Machine-learning estimates, not calculations

ML-HSE06 run on cubic GaSb, complex of W replacing Ga and S replacing Sb (remark: shallow levels aren't counted) finished: (+/2+) double donor level above the valence band = 0.24 eV
estimated HSE06 run on monoclinic HfO2, migration of the Fe interstitial, q = +3 finished: migration barrier = 3.33 eV
ML-estimated HSE06 run on θ-Al2O3, diffusion of the As_O-Va_O complex, q = +1 finished: migration barrier = 2.91 eV
estimated HSE06 run on 3C-SiC (space group F-43m, #216), complex of interstitial Na and Ge replacing Si finished: pairing energy (energy released on pairing) for Ge_Si^{×} + Na_i^{•} -> (Ge_Si-Na_i)^{•} = 0.07 eV
ML-estimated HSE06 run on zinc blende GaAs, complex of interstitial Li and interstitial H finished: pairing energy (energy released on pairing) for H_i^{•} + Li_i^{•} -> (H_i-Li_i)^{••} = -0.23 eV
surrogate r2SCAN run on β-Ga2O3, migration of the He interstitial, q = 0 finished: migration barrier = 0.56 eV
ML-predicted HSE06 run on w-AlN, complex of interstitial C and Mn replacing Al finished: pairing energy (energy released on pairing) for Mn_Al′ + C_i′ -> (Mn_Al-C_i)′′ = 0.52 eV
ML-HSE06 run on β-Si3N4 (space group P63/m, #176), complex of P replacing N and La replacing Si finished: pairing energy (energy released on pairing) for neutral defects = 1 eV
estimated HSE06 run on hafnon (HfSiO4), complex of interstitial Cl and an O-on-Si antisite defect finished: pairing energy (energy released on pairing) for O_Si′′′′ + Cl_i′ -> (O_Si-Cl_i)′′′′′ = 0.47 eV
ML-estimated HSE06 run on alpha-quartz SiO2, complex of a vacant O site and Y replacing Si finished: pairing energy (energy released on pairing) for Y_Si′ + Va_O^{••} -> (Y_Si-Va_O)^{•} = 4.91 eV
surrogate HSE06 run on InGaZnO4 (indium gallium zinc oxide) (space group P2/m, #10), complex of Ta replacing Ga and Mg replacing Ga, ordered alloy finished: pairing energy (energy released on pairing) for Fermi level at the valence band maximum = 0.41 eV
estimated HSE06 run on zinc blende SiGe, complex of Ru replacing Si and Al replacing Si, ordered alloy (remark: shallow levels aren't counted) finished: acceptor ionization energy (-/0) = 0.77 eV
ML-estimated r2SCAN run on rock salt MgO, diffusion of the P_Mg-Va_Mg complex, q = +1 finished: migration barrier = 3.15 eV
ML-HSE06 run on ZrSiO4 (space group I41/amd), Zn on Zr's site next to interstitial H finished: pairing energy (energy released on pairing) for Zn_Zr^{×} + H_i^{•} -> (Zn_Zr-H_i)^{•} = 0.71 eV
ML-estimated HSE06 run on zinc blende InP, complex of C replacing P and As replacing In finished: pairing energy (energy released on pairing) for neutral defects = 1.49 eV
ML-estimated HSE06 run on diamond-cubic Ge, migration of the Mn interstitial, q = +2 finished: migration barrier = 0.54 eV
ML-HSE06 run on bixbyite In2O3 (space group Ia-3), vacancy of O next to interstitial Cu (remark: shallow levels aren't counted) finished: (3+/4+) transition level below the conduction band = 1.95 eV
ML-predicted HSE06 run on anatase TiO2 (space group I41/amd, #141), complex of interstitial H and S replacing O (remark: shallow levels aren't counted) finished: (+/3+) transition level above the valence band = 2.11 eV
estimated HSE06 run on antiferrodistortive SrTiO3, complex of P replacing Sr and Mn replacing Ti (remark: shallow levels aren't counted) finished: (2+/3+) triple donor level above the valence band = 1.37 eV
ML-r2SCAN run on tetragonal ZrO2, migration of the Sn interstitial, q = 0 finished: migration barrier = 1.26 eV
surrogate r2SCAN run on C (space group Fd-3m), Y migration by the interstitial mechanism, diamond-cubic, charge +3 finished: migration barrier = 2.7 eV
estimated HSE06 run on HfZrO4 (hafnium zirconium oxide) (space group Pc, #7), complex of N replacing O and Fe replacing Zr, ordered alloy finished: pairing energy (energy released on pairing) for Fe_Zr^{×} + N_O^{•••••} -> (Fe_Zr-N_O)^{•••••} = 1.54 eV
ML-HSE06 run on h-BN (space group P63/mmc, #194), complex of O replacing N and F replacing N (remark: shallow levels aren't counted) finished: (+/2+) double donor level above the valence band = 1.75 eV
ML-estimated HSE06 run on rhombohedral LaAlO3, complex of Li replacing La and Ca replacing La finished: pairing energy (energy released on pairing) for Ca_La′ + Li_La′ -> (Ca_La-Li_La)′′ = 0.04 eV
ML-HSE06 run on wurtzite ZnO, complex of interstitial Mn and Ga replacing Zn finished: pairing energy (energy released on pairing) for Ga_Zn^{•} + Mn_i^{×} -> (Ga_Zn-Mn_i)^{•} = 0.07 eV
estimated HSE06 run on wurtzite GaN (space group P63mc), Fe on Ga's site next to Se on N's site finished: pairing energy (energy released on pairing) for Fe_Ga^{×} + Se_N^{•} -> (Fe_Ga-Se_N)^{•} = 0.14 eV
ML-predicted HSE06 run on A-type La2O3, complex of Sr replacing La and Sc replacing La finished: pairing energy (energy released on pairing) for neutral defects = 0.4 eV